In place of calculations or measurements, all entries below give a machine-learned model's estimate of what the named method would yield. Some random noise has been added.

Density functional theory with estimated DFT (r2SCAN) puts the relaxed work of separation for the interface between Ru(0001) and PdCoO2(01-12) containing a sheet density of 8.7e14 O atoms per cm² (remark: not checked against measurements) at 0.9 J m⁻².
As for Ta on Ge's site next to interstitial Na in diamond-cubic Ge (Fd-3m), the binding energy for neutral pair from neutral constituents (isolated defects minus complex) with estimated hybrid DFT (HSE06) comes out at 0.5 eV.
The value we adopt for the estimated r2SCAN+rVV10 relaxed work of separation (impurity left on the energetically preferred surface) of CuAu(101) on WO3(001) with 10.2 Si atoms per square nanometre between them (remark: this method failed a lab check: a work of adhesion's change between two substrates) is 1.24 J m⁻².
We report the estimated DFT (r2SCAN) interfacial work of separation (both surfaces relaxed, impurity retained by the one that binds it more strongly) for an overlayer of Sb(0001) on LaPO4(010) with S at 2.00 monolayer coverage at the buried interface (remark: not checked against measurements) as 0.1 J m⁻².
For the Ta(110)/TiAl-terminated Ti3AlN(001) boundary decorated with Cr at 7.4 atoms per nm² (remark: this method has passed no lab check, and failed one on pairs that react), the estimated r2SCAN+rVV10 work of separation (relaxed separated slabs minus the joined interface, per unit area, with the impurity on its preferred side) is 4.0 J m⁻².
Evaluating the interfacial work of separation for Ni2Si(210) covered first with S at 0.58 monolayer coverage and then with Os(0001) (remark: this method has passed no lab check, and failed one on pairs that react) with estimated r2SCAN+rVV10 gives 0.94 J m⁻².
For the work of separation of the interface between NiAl(110) and Mo2C(111) containing 5.1 atoms of Al per square nanometre (remark: not checked against measurements), estimated DFT (r2SCAN) yields about 2.32 J m⁻².
For the (Te_N–Cu_i) defect complex in wurtzite gallium(III) nitride (P63mc, no. 186), estimated hybrid DFT (HSE06) gives the Eb (neutral defects, positive = bound) as 0.3 eV.
Method: estimated hybrid DFT (HSE06); property: pair binding energy (energy of the isolated neutral defects minus that of the neutral pair); structure: WS2 monolayer containing the Be-on-W substitution and P substituting for W as nearest neighbours; value: 1.9 eV.
Using estimated DFT (r2SCAN), we find that the interfacial dopant segregation energy for interstitial vanadium at the interface between Mo2N and Ge(001) (remark: an idealized interface) is -2.4 eV.
In estimated hybrid DFT (HSE06), the binding energy (positive if they attract) (between neutral defects) associated with the Ti_i-C_i complex in 3C-SiC (F-43m) is 2.49 eV.
Within the estimated hybrid DFT (HSE06) approximation, the association energy (isolated defects minus complex) for neutral pair from neutral constituents for O-site Si complexed with Hf-site Ta in m-HfO2 takes the value about 2.16 eV.
Result for In(101)/MoSi-terminated Mo3Si(001) with 1/3 ML of H between film and substrate (remark: not checked against measurements), estimated DFT (r2SCAN) level, separation energy per unit area (after relaxation, impurity kept on the side that minimizes the energy): about 1.4 J m⁻².
For the segregation energy per dopant atom for As on a host lattice site at the interface between PdSn (relaxed from COD 9008938) and Si(111) (remark: an idealized interface), the estimated DFT (r2SCAN) value is -1.0 eV.
